amorphous Si41In11Te37Fe11
functional: ML-DFT-r2SCAN
remark: a learned potential made the glass
static relative permittivity εr: 17.7

tetragonal NiPdSi₂ (nickel palladium silicide) in P4mm
functional: ML-DFT-r2SCAN
intraband plasma frequency: 5.21 eV

triclinic MnP₄ (manganese tetraphosphide) in P1̄, interstitial H
functional: ML-r²SCAN with HSE06 band edges
remark: further charges may be stable
(0/+) CTL above the VBM: 0.93 eV

orthorhombic CrVO₂(OH)₂ in Pmn2₁
functional: ML-r²SCAN+rVV10
estimated energy gap: 0.62 eV

interface between W(110) and La₂O₃(0001) (A-type sesquioxide type)
functional: ML-r²SCAN+rVV10 with HSE06 band edges
ΦBn: 1.45 eV

As3O in R-3m
functional: ML-DFT-PBEsol
incompressibility: 32.8 GPa

non-crystalline FeZrB (atomic ratio Fe:Zr:B = 75:18:7)
functional: ML-DFT-r2SCAN
remark: a learned potential made the glass; the modulus is about 15% above a fully relaxed glass's
Young modulus: 123 GPa

trigonal Fe₄In₂S₃ (iron indium sulfide) in P3̄m1
functional: ML-DFT-r2SCAN
incompressibility: 59 GPa

Si₂₅.₂La₆.₆Al₃.₁O₆₅ glass
functional: ML-DFT-HSE06
remark: a learned potential made the glass
estimated bandgap with tail states: 5.78 eV

cubic K₁₄Cu₁₂O₁₃ (potassium copper oxide) in Pm3̄m, for T = 300 K
functional: ML-DFT-r2SCAN
lattice thermal conductivity κl in the absence of isotopic disorder: 1.12 W/(m K)

AgIn electrode on a-ZrO₂
functional: ML-DFT-r2SCAN
remark: a learned potential made the glass
rigid work of separation: 0.44 J/m2

SiBN:H glass (24 at.% Si, 54 at.% B, 15 at.% N and 7 at.% H, ρ = 2.156 g/cm³)
functional: ML-r²SCAN+rVV10
remark: a learned potential made the glass
Young modulus: 156 GPa

amorphous B57Al26Zn17 oxide
functional: ML-r²SCAN+rVV10
remark: a learned potential made the glass
formation energy per atom (E_form): -2.57 eV per atom

amorphous S90Mg10 oxide
functional: ML-r²SCAN+rVV10
remark: a learned potential made the glass
Young modulus: 41.4 GPa

trigonal Zn-Ni-Ru-Pt compound Zn₈NiRu₃Pt₄ in P3
functional: ML-r²SCAN, quasi-harmonic to first order
average linear CTE at 300 K (r2SCAN): 11.2 10⁻⁶/K

non-crystalline AlAg (atomic ratio Al:Ag = 82:18)
functional: ML-r²SCAN+rVV10
remark: a learned potential made the glass
Young modulus: 83 GPa